Machine-learning estimates.

crystal & symmetry & case & theory & E_surf [J/m2] \\
\hline
MnBeNi & C2/m & (001) surface & ML-r²SCAN & 2.1 \\
AsMg₃Pd₄(301) surface & P4/mmm & - & ML-r²SCAN & 1.1 \\
Ba₄Mo₃O₁₂Sn(100) surface & P4/mmm & - & ML-r²SCAN & 1.1 \\
Li2Ag6Al & P42/mnm & (100) surface & ML-r²SCAN & 1.0 \\
AcN₃P(102) surface & P4mm & - & ML-r²SCAN & 0.8 \\
Hg4Nd & Cm & (100) surface & ML-r²SCAN+rVV10 & 0.8 \\
SSiTe(101̄1) surface & R3m & - & ML-r²SCAN+rVV10 & 0.2 \\
GeS (germanium(II) sulfide) & Pm & (010)-oriented surface & ML-r²SCAN+rVV10 & 0.3 \\
AlC₂Cd₂Cr₂Ta₂(100) surface & Cm & - & ML-r²SCAN & 1.3 \\
Rb2Au3 & Immm & (010) surface & ML-r²SCAN & 0.3 \\
CdGaPS(011̄8) surface & R3m & - & ML-r²SCAN & 0.6 \\
YNi3 & Pm-3m & (211) surface & ML-r²SCAN & 1.5 \\
C49 hafnium digermanide(110) surface & - & - & ML-r²SCAN+rVV10 & 1.5 \\
Nb4CuB & P4/mcc & (100) surface & ML-r²SCAN & 2.7 \\
CeO₄₈TcTi₁₆Zr₆(101̄1) surface & P3 & - & ML-r²SCAN & 1.1 \\
InN (indium mononitride) & P6̄m2 & (303̄1)-oriented surface & ML-r²SCAN & 1.5 \\